Estimates, from a fitted model

# ML-estimated thermal conductivity [W/m·K]; ML-estimated melting point [K]; ML-estimated formation enthalpy per atom [eV/atom]
Cd1 S3: 1.61 876 -0.39
MnTlSe3: 0.76 912 -0.47
Hg0.48Fe0.52Te (F-43m): 1.55 969 -0.15
Sr0.6Zn0.4Te: 0.98 1361 -1.3
Cu1.92Ni0.08O: 4.18 1480 -0.61
Si2 Te6 Zn3: 2.13 988 -0.36
Ag1 La1 O6 Ti2: 1.51 1753 -3.0
Cd1 Nd8 O25 Sn6: 2.59 2137 -2.9
Bi10W3O24: 1.13 1285 -1.6
SrZrSe3 (strontium zirconium selenide) (Pnma): 0.97 1609 -1.8
As3 Hg4 K1: 0.87 669 -0.10
Tm4Ge2S3O7: 2.30 1778 -2.9
P2.76Ta0.24N5: 18.8 1486 -0.43
Ba1 Co1 O4 Sc1: 2.68 1870 -2.8
Cr1 Mn1 O7 Sb2 (C2): 3.59 1558 -1.9
F4 Fe1 Sr1 (I4/mcm): 1.66 1263 -3.3
Cd0.09Pd0.91Se: 3.31 1111 -0.36
Co2 Nb9 Te6: 2.46 1678 -0.42
Hf0.75Sc0.25: 17.2 2085 -0.09
P2S5 (phosphorus(V) sulfide): 3.58 549 -0.24
Cd2 Se1 Si2: 2.27 1023 -0.25
K6 Mn1 O4: 1.81 1048 -1.5
Al3 Bi2 Ho3 O12: 2.06 1733 -3.0
Al1 Ga7 Sb8: 12.0 957 -0.23
GaBr (gallium monobromide): 1.21 504 -0.72
Nb1 Sb1 V1: 8.1 1799 -0.30
RbAg5Te3: 0.193 1039 -0.34
CsPF6 (caesium hexafluorophosphate): 1.27 469 -3.0
Mn1 Se20 Si3 Zn12: 2.15 1350 -0.78
Mg1 Na1 O1: 24.7 1296 -1.8
Cs0.1Rb0.9F: 1.20 1003 -2.9
BaGeS2: 1.28 1284 -1.4